Estimates for ideal, clean interfaces

Pnma PdGe(101) on C2/m Ni3Sn4(100); surrogate r2SCAN+rVV10; work of separation per unit area 2.49 J/m²